| Crystal | Symmetry | Case | Theory | Surface energy [J/m2] |
|---|---|---|---|---|
| Co₂NbBi intermetallic | Fm3̄m, cubic | (331)-oriented surface | ML-r²SCAN+rVV10 | 1.5 |
| barium manganese aluminum nitride (Ba₂MnAlN₃) | Cmce, orthorhombic | (110)-oriented surface | ML-DFT-r2SCAN | 0.7 |
| Cd4ZnTe5 | I-4 | (210) surface | ML-DFT-r2SCAN | 0.3 |
| indium strontium oxide (In₃SrO₆) | R3̄, rhombohedral | (101̄4)-oriented surface | ML-DFT-r2SCAN | 0.7 |
| In₃Co₃Ru₂ intermetallic | Cmcm, orthorhombic | (112)-oriented surface | ML-DFT-r2SCAN | 1.2 |
| iron vanadium oxide (Fe₂V₃O₈) | C2/m, monoclinic | (201̄)-oriented surface | ML-DFT-r2SCAN | 0.8 |
| cadmium nickel oxide (CdNiO₂) | Fd3̄m, cubic | (311)-oriented surface | ML-r²SCAN+U | 1.4 |
| strontium copper niobium oxide (Sr₅CuNb₃₆O₉₆) | P1, triclinic | (001)-oriented surface | ML-DFT-r2SCAN | 0.9 |